Estimates, from a fitted model

compound | ML-estimated formation enthalpy [eV/atom]
OSn2 | -0.84
Tl12Sb4S13 | -0.37
C19Sr14 | -0.16
Eu2Si5I3N9 | -1.15
Te2Sn | -0.21
CsAuBr4 (cesium gold bromide) | -0.88
Sc4CO4 | -3.13
BaCaGa2Be2O6F2 | -3.05
Sc2CdO4 (scandium cadmium oxide) | -3.20
cubic Cr2PdS4 (chromium palladium sulfide) (Fd-3m) | -0.77
TiPd7 | -0.33
SmSCl | -2.50
Au23N4 (gold nitride) | 0.38
Ir3Bi | 0.11
MoWO5 | -2.09
intermetallic Co3Ga | -0.17